Values estimated by a neural network for known or invented materials (not calculations):

RbNaSc2Se4 (R3c)
functional: ML-r2SCAN+rVV10
electron effective mass: 0.88 m₀

KGaAg2C4F14 (Cm)
functional: ML-r²SCAN
electron effective mass: 1.19 m₀

triclinic C7H16F3NO3S (P-1, no. 2)
functional: ML-r2SCAN+rVV10
electron effective mass: 2.68 m₀

tetragonal CsSn2Cl5 (I4/mcm, no. 140)
functional: ML-r2SCAN+rVV10
electron effective mass: 0.63 m₀